GaAsP (P content 18.75%)/In0.1875Al0.6875Ga0.125P interface, (001) orientation, at the in-plane lattice constant of In0.1875Al0.8125As
functional: ML-HSE06 + spin-orbit coupling
remark: this method failed a lab check
conduction band step from GaAs0.8125P0.1875 to In0.1875Al0.6875Ga0.125P: -0.07 eV

Sc5Mg4Ag (space group P4/mmm), (212) surface
functional: ML-LDA
E_surf: 1.27 J/m²

amorphous Si47As20Se33
functional: ML-r2SCAN
remark: a learned potential made the glass
low-frequency dielectric constant: 9.5

Sn(100)/NaTaO3(120) interface
functional: ML-r²SCAN+rVV10 with HSE06 band edges
ΦBn: -0.07 eV

gallium tantalate (space group P-1), interstitial Ta (Ta_i)
functional: ML-HSE06
remark: further charges may be stable
(+1/0) donor level above the valence band: 4.50 eV

amorphous 79.1SiO2–9.9Y2O3–11TiO2 (mol%)
functional: ML-r2SCAN
remark: a learned potential made the glass
formation energy E_f: -3.09 eV atom⁻¹

SnCu2RaS4 (space group P3121)
functional: ML-r²SCAN+rVV10
remark: without LO-TO splitting
highest optical phonon frequency at Γ: 356 cm⁻¹

amorphous 34.6SnO2–27.9MgO–25.7ZrO2–11.7In2O3 (mol%)
functional: ML-r²SCAN+rVV10
remark: a learned potential made the glass
ΔEf: -2.48 eV atom⁻¹

Ru2Fe2Al2TiHf (space group P-1), at 300 K
functional: ML-r2SCAN
κL (isotopically pure): 15.2 W m⁻¹ K⁻¹

amorphous Zr47Mo26Ti27
functional: ML-r2SCAN
remark: a learned potential made the glass
volumetric mass density: 6.84 g/cm³

magnesium aluminate (space group Fd-3m), Zn at the Al position (Zn_Al)
functional: ML-r²SCAN with HSE06 band edges
remark: further charges may be stable
(0/−1) acceptor level above the valence band: 2.02 eV

ZnPH14C14S5 (space group P-1)
functional: ML-r²SCAN+rVV10
shear modulus: 6.0 GPa

TiTa2P4O17 (space group R3c)
functional: ML-r2SCAN
predicted electronic band gap: 3.41 eV

LaSi3O2 (space group P-3m1)
functional: ML-r2SCAN
formation energy per atom: -1.89 eV atom⁻¹

GaP(110) with a Cr3Ga overlayer
functional: ML-r2SCAN
interfacial energy: 1.51 J/m²

Hg3Sr2Br10(100) surface (space group Cm), from the bulk band edges
functional: ML-r2SCAN
ionisation energy: 7.02 eV

Ba2SeO5 (space group P1), at 300 K
functional: ML-r2SCAN
κL (isotopically pure): 0.98 W m⁻¹ K⁻¹

Be6La2Li12K3As11(10-11) surface (space group P-3m1)
functional: ML-r2SCAN
E_surf: 0.57 J/m²

indium antimonate (space group P21/c), Mg at the In position (Mg_In)
functional: ML-r²SCAN with HSE06 band edges
remark: further charges may be stable
(0/−1) acceptor level above the valence band: 0.97 eV

Al2O3/crystalline Ti3ZrN4 interface
functional: ML-r2SCAN
remark: a learned potential made the glass
unrelaxed W_sep: 1.34 J/m²

IrAl3Mg11Sr4 (space group C222)
functional: ML-PBEsol + spin-orbit coupling
room-temperature resistivity: 41.1 μΩ·cm

CuZn(110) on LiYF4(101) (scheelite structure)
functional: ML-r²SCAN+rVV10
remark: this method failed a lab check
W_sep: 0.38 J/m²

K0.5Ag0.5TaO3/Ba0.5Pb0.5TiO3 interface, (001) orientation, at the in-plane lattice constant of SrTiO3
functional: an ML model of a dielectric-dependent hybrid + spin-orbit coupling
remark: this method failed a lab check
valence band step from Ba0.5Pb0.5TiO3 to K0.5Ag0.5TaO3: -0.79 eV

Ti2Cu3 on β-Ga2O3(100)
functional: ML-r2SCAN
interfacial energy: -2.56 J/m²

Re(10-10) [P63/mmc]/SiC(110) [F-43m] interface
functional: ML-r²SCAN+rVV10 with HSE06 band edges
remark: this method failed a lab check
ΦBn: 0.60 eV

Ni2Ga6CrZn (space group Cmm2)
functional: ML-r2SCAN
free-carrier plasma frequency: 3.08 eV

amorphous Si76La16Mg8 oxynitride with 50% N
functional: ML-r²SCAN with HSE06's shift
remark: a learned potential made the glass; this method failed a lab check
predicted optical band gap (Tauc): 4.80 eV

R-3c AlF3(0001) on Cc Ga2Se3(010)
functional: ML-r²SCAN+rVV10
remark: this method failed a lab check
W_sep: 0.77 J/m²

Ca4Sb6O13 (space group Amm2)
functional: ML-r2SCAN
electron effective mass m*: 0.81 mₑ

amorphous 57.3MgO–27.4Al2O3–8.9TiO2–6.4SiO2 (mol%)
functional: an ML model of a learned potential
volumetric mass density: 2.94 g/cm³

KTeIBr (space group P-1)
functional: ML-r²SCAN+rVV10
electron effective mass m*: 0.63 mₑ

P2Si2O9 gate dielectric on 1L-MoSe2
functional: ML-r²SCAN with hybrid band edges
remark: a learned potential made the glass; this method failed a lab check
conduction band offset (P2Si2O9 minus MoSe2): 2.36 eV